glassy Na2O/Al2O3-doped TiO2 (14.5 mol% Na2O and 6.7 mol% Al2O3) was studied in ML-r2SCAN with HSE06's shift (remark: a learned potential made the glass; this method failed a lab check), where its predicted Tauc optical gap equals 4.2 eV.
crystalline IrY on amorphous Al2O3 was studied in ML-DFT-r2SCAN (remark: a learned potential made the glass; this method failed a lab check), where its effective workfunction Φ_eff equals 3.5 eV.
InGeSiAs [Pmn21] was studied in ML-DFT-HSE06, where its ion-clamped dielectric constant equals 12.
Within ML-r2SCAN+rVV10, glassy B3C94N3 (3.268 g/cc) (remark: a learned potential made the glass) is found to have a Young's modulus (Y) of 723 GPa.
Within ML-r2SCAN with HSE06 band edges, the PtSn4–ZnO(10-10) interface (remark: this method failed a lab check) is found to have an E_c − E_F at the interface of -0.1 eV.
a (10-11)-oriented Cu2BiSb3 surface [R-3] was studied in ML-DFT-r2SCAN, where its r²SCAN ΔE_ads(S) equals -0.2 eV.
Tm9Cu9Bi13As [I-43d] (temperature: 300) was studied in ML-r2SCAN+rVV10, where its mean κ_lat at 300 K with no phonon–isotope scattering (r2SCAN phonon BTE) equals 1.2 W/(m K).
Within ML-r2SCAN+rVV10 with HSE06 band edges, 1L-SnO on a TiC(100) electrode (remark: this method failed a lab check) is found to have an E_c − E_F at the interface of 1.6 eV.
Within an ML model of the study of a defect (r2SCAN, against HSE06's band edges), the point defect Pt_i in ZnO [Fm-3m] (remark: further charges may be stable) is found to have a ΔH_f of the defect at E_F = E_VBM + E_g/2 in its most favorable growth limit of 5.0 eV.
Within ML-HSE06 + spin-orbit coupling, InAs/ZnSe on Ge(110) (remark: this method failed a lab check) is found to have a conduction band offset ΔE_c (positive if lower in InAs) of 0.7 eV.
a (20-1)-oriented Na2Ce3Te6 surface [C2/m] was studied in ML-r2SCAN+rVV10, where its work function equals 4.0 eV.
glassy Si0.73Ca0.11Zr0.09Al0.07OxNy (N/(N+O) = 0.28) was studied in ML-r2SCAN+rVV10 (remark: a learned potential made the glass), where its formation energy equals -2.5 eV/atom.
Within ML-DFT-r2SCAN, Pd2As2O7 [P-6c2] is found to have a K_0 of 64 GPa.
Within ML-DFT-r2SCAN, the Ca5Ag3–N-terminated diamond(100) interface is found to have an energy per unit interface area of 1.7 J/m2.
Within ML-r2SCANh, LaScIn2W4N12 [R3] (remark: without LO-TO splitting) is found to have a maximum zone-center phonon frequency (no LO-TO splitting) of 1001 cm-1.
Within ML-r2SCAN+rVV10, the interface between Pb(001) and ZnAl2O4(001) (remark: this method failed a lab check) is found to have a W_sep of 0.4 J/m2.
Within ML-r2SCAN+rVV10, the (110) surface of CuTa2O6 [P42/mnm] is found to have a VBM depth below vacuum of 6.9 eV.
Within ML-DD-r2SCANH with spin-orbit coupling, Ba2ZrHfS6 [Cm] is found to have a predicted energy band gap of 1.7 eV.
The point defect Sb_Te in Ca3TeO6 [P21/c] was studied in ML-DD-RSH-CAM (remark: further charges may be stable), where its ε(0/-) − E_v equals 2.3 eV.
Within ML-HSE06 + spin-orbit coupling, an In0.5625Al0.1875Ga0.25As/InP heterostructure on a (001) In0.375Ga0.625As substrate (remark: this method failed a lab check) is found to have a valence band offset ΔE_v (positive if lower in InP) of 0.4 eV.
CaY2PbO6 [R3] was studied in ML-DFT-r2SCAN (remark: without LO-TO splitting), where its maximum zone-center phonon frequency (no LO-TO splitting) equals 573 cm-1.
Within ML-r2SCAN with HSE06 band edges, Br on Se's site in ErHSe [P-6m2] (remark: further charges may be stable; 4f levels left out) is found to have an ε(+/0) − E_v of 2.4 eV.
Within ML-r2SCAN+rVV10, glassy Ge15S43Sb42 (remark: a learned potential made the glass) is found to have a dens. of 4.5 g/cc.
Within ML-r2SCAN with HSE06 band edges, Zr2Ag on ZnS(110) (remark: this method failed a lab check) is found to have an E_c − E_F at the interface of 1.0 eV.